| Formula | Space group | Theory | 13 component of the elastic stiffness tensor in Voigt notation [GPa] |
|---|---|---|---|
| LiV<sub>3</sub>O<sub>8</sub> | Pba2 | ML-r2SCAN | 28 |
| V3WCr | C2/m | ML-r2SCAN | 145 |
| C4H10CaCl8O6 | P-1 | ML-r2SCAN+rVV10 | 12 |
| V<sub>4</sub>C<sub>2</sub>P | Cmcm | ML-r2SCAN | 169 |
| SnBiSbSe4 | P3m1 | ML-r2SCAN+rVV10 | 21 |
| Ga3Ir4P4 | Immm | ML-r2SCAN | 123 |
| Sr<sub>3</sub>Zn<sub>3</sub>FeCo<sub>3</sub>O<sub>12</sub> | P2<sub>1</sub> | ML-r2SCAN+U | 70 |
| NbCrNiAs<sub>4</sub> | P-1 | ML-r2SCAN | 67 |
| Be<sub>2</sub>GaVO<sub>6</sub> | R3 | ML-r2SCAN | 108 |
| K<sub>2</sub>SiF<sub>6</sub> | P6<sub>3</sub>mc | ML-r2SCAN | 18 |
| Li2Se | Pnma | ML-r2SCAN | 17 |
| Sr<sub>6</sub>ScGa(BO<sub>3</sub>)<sub>6</sub> | R-3 | ML-r2SCAN | 59 |
| C<sub>8</sub>H<sub>13</sub>BiO<sub>2</sub> | P2<sub>1</sub> | ML-r2SCAN+rVV10 | 8 |
| C<sub>29</sub>H<sub>32</sub>N<sub>4</sub>O<sub>4</sub> | I-4 | ML-r2SCAN | 9 |
| Rb<sub>2</sub>Nb<sub>2</sub>O<sub>5</sub> | P4/mmm | ML-r2SCAN+U | 60 |
| Hf3AlB4 | P-3m1 | ML-r2SCAN | 75 |